{"formula": "KHf2(PO4)3", "sg": "R-3c", "xc": "ML-DFT (r2SCAN)", "distance to the next conduction band [eV]": 0.00}
{"formula": "MgZrRhIn", "sg": "F4̄3m, cubic", "xc": "ML-DFT (r2SCAN)", "mean longitudinal polar phonon [meV]": 25.1}
{"formula": "YTl₄Zn₂I₇Cl₄", "sg": "P2₁/m, monoclinic", "xc": "ML-r2SCAN shifted to the HSE06 gap+SOC", "Abbe number": 15.0}
{"formula": "Li₂CuSn₂", "sg": "I4₁/amd, tetragonal", "xc": "ML-DFT (r2SCAN)", "formation energy with spin-orbit coupling [eV/atom]": -0.29}
{"formula": "Ba₂NbMoN₅", "sg": "P42₁2, tetragonal", "xc": "ML-r2SCAN shifted to the HSE06 gap", "refractive index at 589 nm": 2.97}
{"formula": "Hf₂In₂Ga₂Cu₂Se₁₁", "sg": "C2/m, monoclinic", "xc": "ML-r2SCAN+rVV10", "distance to the next conduction band [eV]": 0.24}
{"formula": "LaSc₂Zn", "sg": "P4/mmm, tetragonal", "xc": "ML-DFT (r2SCAN)", "reflectance (633 nm) [%]": 59.7}
{"formula": "Sc2NiIr", "sg": "P4/mmm", "xc": "ML-DFT (r2SCAN)", "permittivity at 633 nm (ε1)": -4.0}
{"formula": "Nb₂AuC", "sg": "R3̄m, rhombohedral", "xc": "ML-DFT (r2SCAN)", "daylight through a 10 nm film [%]": 23.8}
{"formula": "FrF", "sg": "Fm3̄m, cubic", "case": "(110) surface plane", "xc": "ML-DFT (r2SCAN)", "filled surface states above valence top [eV]": 0.244}
{"formula": "VNi₄Ir₂Ru", "sg": "R3m, rhombohedral", "xc": "ML-DFT (r2SCAN)", "elastic constant (C33) [GPa]": 476}
{"formula": "K₂NiVS₄", "sg": "Fddd, orthorhombic", "xc": "ML-r2SCAN+rVV10 shifted to the HSE06 gap", "efficiency of an ideal solar cell 0.5 μm thick by direct absorption [%]": 23.1}
{"formula": "Y2LuTe3I3", "sg": "P-1", "xc": "ML-r2SCAN+rVV10 shifted to the HSE06 gap", "direct absorption at 589 nm [per μm]": 0.0}
{"formula": "SrCa₂Eu₂Sc₃NiSb₃", "sg": "Amm2, orthorhombic", "xc": "ML-DFT (r2SCAN)", "resistivity times mean free path [×10⁻¹⁶ Ω m²]": 128}
{"formula": "Y3Rh2Si4", "sg": "C2/m", "xc": "ML-DFT (r2SCAN)", "interband ε2 (1.5 eV)": 20.0}
{"formula": "CaGa2O4", "sg": "C2", "xc": "ML-hybrid DFT (HSE06)", "estimated least direct gap [eV]": 4.75}
{"formula": "CaLu₄Sb₂O₁₂", "sg": "I4/m, tetragonal", "xc": "ML-DFT (r2SCAN)", "hole Frohlich coupling": 5.2}
{"formula": "C₄Br₆N₂O₄Se", "sg": "P1̄, triclinic", "xc": "ML-r2SCAN+rVV10 shifted to the HSE06 gap", "onset of direct absorption at 1 per μm [eV]": 3.04}
{"formula": "YPt₃Zn₂", "sg": "P6₃/mmc, hexagonal", "xc": "ML-DFT (r2SCAN)", "reflectance (633 nm) [%]": 60.4}
{"formula": "Ti₂Ru₂Ga₂C", "sg": "C2/m, monoclinic", "xc": "ML-DFT (r2SCAN)", "elastic constant (C11) [GPa]": 301}
{"formula": "Cs₆AlSb₃", "sg": "P2₁/m, monoclinic", "xc": "ML-r2SCAN+SOC", "valence spin splitting coefficient α [eV Å]": 0.0000}
{"formula": "UMnGe₂", "sg": "P4/nmm, tetragonal", "xc": "ML-DFT (r2SCAN)", "lead of parallel spins over the best other order [meV per magnetic atom]": -110}
{"formula": "Y₂PdSn₂", "sg": "P6̄m2, hexagonal", "xc": "ML-DFT (r2SCAN)", "lowest plasma frequency [eV]": 2.44}
{"formula": "LuZrRhZn", "sg": "P4mm, tetragonal", "xc": "ML-DFT (r2SCAN)", "Young's modulus [GPa]": 105}
{"formula": "Li(110) grown on ZnGa₂O₄(110)", "xc": "ML-r2SCAN+rVV10", "shortest distance across [Å]": 1.84}
{"formula": "LaTiCuAg3Pd", "sg": "Pm", "xc": "ML-DFT (r2SCAN)", "reflectance (550 nm) [%]": 51.3}
{"formula": "RbAsCl₄", "sg": "P2₁/c, monoclinic", "xc": "ML-r2SCAN+rVV10 shifted to the HSE06 gap", "refractive index at long wavelengths": 1.86}
{"formula": "Sc₃Ir", "sg": "Cmcm, orthorhombic", "xc": "ML-DFT (r2SCAN)", "spin polarisation of current [%]": 8}
{"formula": "K15Ge3B2As9P2", "sg": "I-4", "xc": "ML-DFT (r2SCAN)", "electronic polarisability [Å³ per formula unit]": 85}
{"formula": "Cu₂ZnSiTe₂Se₂", "sg": "C2, monoclinic", "xc": "ML-DFT (r2SCAN)", "cohesive energy [eV/atom]": 3.28}
{"formula": "ZrNiSi₂", "sg": "Pbam, orthorhombic", "xc": "ML-DFT (r2SCAN)", "log moment slope with log volume": 2.78}
{"formula": "ScOCl", "sg": "P4/nmm, tetragonal", "xc": "ML-DFT (r2SCAN)", "ionic permittivity": 10.0}